Neither calculated nor measured, every value below is a machine-learned model's estimate of what the named method would find. Some random noise has been added.

For a system consisting of a pair made of a C-for-Zn substitution and a Ru-for-Zn substitution in ZnO, the ML-HSE06 association energy (energy released on pairing) for neutral defects is 0.6 eV.
For a system consisting of the V_N–Se_N pair in gallium mononitride (GaN), the ML-HSE06 binding energy Eb for neutral defects (positive means attraction) is 1.42 eV.
Within the ML-HSE06 approximation, the binding energy of the complex (neutral defects, isolated defects minus complex) for the F_i-Mo_W associate in 2H-WSe2 (#194) takes the value about 0.9 eV.
Within ML-r²SCAN, the segregation energy (minimum dopant energy over interface sites minus its energy within the semiconductor) for substitutional Sb on the Si site where V3Si meets SiGe(110) (remark: an idealized interface) comes to about -1.0 eV.
For Pd(001) on ZnO(10-10) with 6.0e14 O atoms per square centimetre where the two meet (remark: this method failed a lab check: a work of adhesion's change between two substrates), ML-r2SCAN+rVV10 gives the work of separation as 1.2 J/m².
Within the ML-r²SCAN approximation, the segregation energy (best interface site versus semiconductor bulk, negative values favour pile-up) for substitutional In at the interface between AuZn and Si(110) (remark: an idealized interface) takes the value about -1.37 eV.
Going by ML-HSE06, the binding energy (positive if they attract) (between neutral defects) for a vanadium substitutional complexed with a Mn interstitial defect in diamond cubic silicon (Fd-3m, no. 227) should be 1.7 eV.
When interstitial Li next to interstitial Zn in diamond cubic Si (Fd-3m) is treated with ML-HSE06, the E_bind (neutral defects, positive = bound) is about 1.1 eV.
